| Formula | Space group | Case | Theory | Remark | Result |
|---|---|---|---|---|---|
| Ag2Ga9Sr3 | Immm | - | ML-DFT-r2SCAN | - | reflectance at 550 nm 62.2 % |
| ordered RbBaSb0.5P0.5 | P-6m2 | - | ML-r2SCAN + SOC | - | band gap Eg including spin-orbit coupling (r2SCAN) 0.79 eV |
| AsNiO4Rb | R-3 | - | ML-DFT-HSE06 | - | reflectivity below the band gap 0.0676 |
| Cl6Gd4H4O7 | P-1 | - | ML-r2SCAN+rVV10 shifted to the HSE06 gap | - | ideal solar cell efficiency for a 0.5 μm thick absorber with direct absorption only 0.0 % |
| AsCuNa2Se2Te2 | C2 | - | ML-DFT-r2SCAN | - | cohesive energy of the solid 2.82 eV per atom |
| BaMoRbS3 | Cmcm | - | ML-DFT-r2SCAN | - | hole effective mass along the c axis 1.33 m_e |
| Ba2GeO4 (barium orthogermanate) | I4/mmm | - | ML-r2SCAN shifted to the HSE06 gap | - | refractive index for 589 nm light polarised parallel to the c-axis 2.03 |
| BiNiZn4 | C2/c | - | ML-DFT-r2SCAN | - | smallest eigenvalue of the unscreened plasma frequency tensor 3.86 eV |
| InxGa1−xAs (x = 0.6875)/CdS (substrate: AlAs0.4375Sb0.5625(001)) | - | - | ML-HSE06 + SOC | - | predicted energy gap of CdS 2.00 eV |
| MoNa2O9Si3 | R3m | - | ML-r2SCAN+U | - | cv at 298 K 0.675 J/(g K) |
| BiI3 (bismuth triiodide) | R-3 | Te substituting for I (Te_I) | ML-DFT-HSE06 | further charges may be stable | (-1/0) thermodynamic transition level below the conduction band edge 1.98 eV |
| SiCo4 | I4/mmm | - | ML-DFT-r2SCAN | - | dip reflectance 49.5 % |